A fitted model's guesses (not first-principles results).

| Compound | Theory | Remark | Result |
|---|---|---|---|
| Fm-3m K2Se(110) on R-3m RbHoO2(10-11) | ML-r2SCAN+rVV10 with HSE06 band edges | 4f levels left out | VBO (K2Se − RbHoO2) 1.2 eV |
| rhombohedral GST124(0001) on top of cubic zinc sulfide (111)A, coincidence cell 2 | ML-r2SCAN+rVV10 with HSE06 band edges | - | VBO (GeSb2Te4 − ZnS) 0.7 eV |
| trigonal barium zincate (0001) on top of cubic silicon(110) | ML-r2SCAN+rVV10 with HSE06 band edges | - | VBO (BaZnO2 − Si) -2.2 eV |
| orthorhombic LaAsTe(001) on top of orthorhombic La4O4Se3(100) | ML-r2SCAN+rVV10 with HSE06 band edges | - | VBO (LaAsTe − La4O4Se3) 1.5 eV |
| I4/mmm Ba2ZrO4(001) on I-42m NiSi3P4(100), fit 2 | ML-r2SCAN+rVV10 with HSE06 band edges | - | VBO (Ba2ZrO4 − NiSi3P4) -2.2 eV |
| tetragonal InGaSb2(112) [zincblende (110)] on top of cubic germanium(110), coincidence cell 2 | ML-r2SCAN+rVV10 with HSE06 band edges | - | VBO (InGaSb2 − Ge) -0.2 eV |
| P4/nmm BiOF(001) on P3221 SiO2(10-11), fit 2 | ML-r2SCAN+rVV10 with HSE06 band edges | - | VBO (BiOF − SiO2) 1.2 eV |
| tetragonal Ga2AsP(001) [zincblende (100)] on top of orthorhombic tantalum(V) nitride (110) | ML-r2SCAN+rVV10 with HSE06 band edges | - | VBO (Ga2AsP − Ta3N5) 1.5 eV |
| hexagonal cadmium sulfide (11-20) on top of trigonal CaMg2As2(0001) | ML-r2SCAN+rVV10 with HSE06 band edges | - | VBO (CdS − CaMg2As2) -1.3 eV |
| R-3c Ga2O3(0001) on P63/mmc MnTe(10-12) | ML-r2SCAN+rVV10 with HSE06 band edges | - | VBO (Ga2O3 − MnTe) -3.4 eV |
| tetragonal zirconia(001) on top of orthorhombic As2SO6(001) | ML-r2SCAN+rVV10 with HSE06 band edges | - | VBO (ZrO2 − As2SO6) -0.5 eV |
| I41/amd TbAsO4(100) on R-3m KLuS2(10-11) | ML-r2SCAN+rVV10 with HSE06 band edges | 4f levels left out | VBO (TbAsO4 − KLuS2) -3.2 eV |
| tetragonal Ba2ZrS4(001) on top of tetragonal zinc diphosphide (001) | ML-r2SCAN+rVV10 with HSE06 band edges | - | VBO (Ba2ZrS4 − ZnP2) -0.9 eV |
| I41/amd HfSiO4(100) on Fd-3m Ag2MoO4(111) | ML-r2SCAN+rVV10 with HSE06 band edges | - | VBO (HfSiO4 − Ag2MoO4) -1.7 eV |
| silicon carbide (110) [F-43m] on top of orthorhombic barium disilicate (100) | ML-r2SCAN+rVV10 with HSE06 band edges | - | VBO (SiC − BaSi2O5) 1.9 eV |
| Immm Na2PtO2(010) on C2/c SrSiO3(11-1) | ML-r2SCAN+rVV10 with HSE06 band edges | - | VBO (Na2PtO2 − SrSiO3) 3.3 eV |
| cubic lithium zinc nitride (110) on top of tetragonal tribarium silicate (001), coincidence cell 2 | ML-r2SCAN+rVV10 with HSE06 band edges | - | VBO (LiZnN − Ba3SiO5) 1.0 eV |
| tetragonal Ba2ZnN2(101) on top of tetragonal zinc cyanamide (110) | ML-r2SCAN+rVV10 with HSE06 band edges | - | VBO (Ba2ZnN2 − ZnCN2) 3.0 eV |
| R-3m NaHoS2(10-14) on F-43m BP(100) | ML-r2SCAN+rVV10 with HSE06 band edges | 4f levels left out | VBO (NaHoS2 − BP) -1.8 eV |
| orthorhombic distrontium silicide (001) on top of cubic lanthanum nitride (100) | ML-r2SCAN+rVV10 with HSE06 band edges | - | VBO (Sr2Si − LaN) 0.9 eV |
| C2/c ZnSiO3(100) on P63mc GaN(11-20) | ML-r2SCAN+rVV10 with HSE06 band edges | - | VBO (ZnSiO3 − GaN) -1.9 eV |
| hexagonal beryllium oxide (10-10) on top of hexagonal tungsten diselenide (0001), coincidence cell 2 | ML-r2SCAN+rVV10 with HSE06 band edges | - | VBO (BeO − WSe2) -3.4 eV |
| rhombohedral Ba2NF(10-11) on top of rhombohedral RbHoSe2(0001) | ML-r2SCAN+rVV10 with HSE06 band edges | 4f levels left out | VBO (Ba2NF − RbHoSe2) 0.6 eV |
| tetragonal AlInP2(100) [zincblende (110)] on top of trigonal gallium phosphate (10-12) | ML-r2SCAN+rVV10 with HSE06 band edges | - | VBO (AlInP2 − GaPO4) 3.3 eV |
| trigonal zirconium disulfide (0001) on top of trigonal samarium oxysulfide (0001), coincidence cell 3 | ML-r2SCAN+rVV10 with HSE06 band edges | 4f levels left out | VBO (ZrS2 − Sm2O2S) -0.8 eV |
| rhombohedral chromia(0001) on top of hexagonal molybdenum disulfide (0001) | ML-r2SCAN+rVV10 with HSE06 band edges | - | VBO (Cr2O3 − MoS2) -0.8 eV |
| trigonal lithium hexafluorozirconate (10-10) on top of tetragonal BST50(110) [perovskite (100)] | ML-r2SCAN+rVV10 with HSE06 band edges | - | VBO (Li2ZrF6 − BaSrTi2O6) -3.7 eV |
| rhombohedral KErS2(10-14) on top of tetragonal tin dioxide (101) | ML-r2SCAN+rVV10 with HSE06 band edges | 4f levels left out | VBO (KErS2 − SnO2) 1.9 eV |
| cubic cadmium oxide (100) on top of monoclinic hafnium trisulfide (001) | ML-r2SCAN+rVV10 with HSE06 band edges | - | VBO (CdO − HfS3) 0.9 eV |
| Cmcm Ta3N5(110) on Pnma SrCaSn(100) | ML-r2SCAN+rVV10 with HSE06 band edges | - | VBO (Ta3N5 − SrCaSn) -2.1 eV |
| cubic argon(110) on top of rhombohedral alumina(0001) | ML-r2SCAN+rVV10 with HSE06 band edges | - | VBO (Ar − Al2O3) -3.9 eV |
| orthorhombic neodymium orthoborate (100) on top of orthorhombic scandium(III) sulfide (001) | ML-r2SCAN+rVV10 with HSE06 band edges | 4f levels left out | VBO (NdBO3 − Sc2S3) -2.0 eV |